# Output of a DFT surrogate for real and hypothetical materials

When Cr2Al5IrO12 (P-1) is calculated with ML-HSE06 with spin-orbit coupling where it matters, over all directions, the electron effective mass is 4 mₑ. We ran ML-r2SCAN+rVV10 on the (11-1) surface of CsPSe2 (P21/c) and found that its γ_surf is 0.2 J/m2. When AlSe in bilayer form is calculated with ML-r2SCAN+rVV10 (remark: this method failed a lab check), the separation work is 0.22 J/m2. When cubic Pd6In2B (Fm-3m) is calculated with ML-DFT (r2SCAN), the formation enthalpy is -0.5 eV/atom. When the AlxGa1−xN (x = 0.6875)/InxGa1−xN (x = 0.1875) heterojunction, pseudomorphic on ZnO(0001) is calculated with ML-HSE06 + SOC (remark: this method failed a lab check), the conduction-band offset (second layer minus the first layer) is -1.3 eV. We ran ML-DFT (r2SCAN) on amorphous 71.2HfO2·22.7Al2O3·6.1SiO2 (remark: a learned potential made the glass) and found that its low-frequency dielectric constant is 15. We ran ML-r2SCAN with hybrid band edges on amorphous Y0.6Al0.4O1.09N0.27 on Si3Ge (remark: a learned potential made the glass; this method failed a lab check) and found that its conduction-edge offset (insulator minus the semiconductor) is 1.7 eV. We ran ML-r2SCAN+rVV10 on CaC2N2S2 in bilayer form (remark: this method failed a lab check) and found that its separation work is 0.27 J/m2.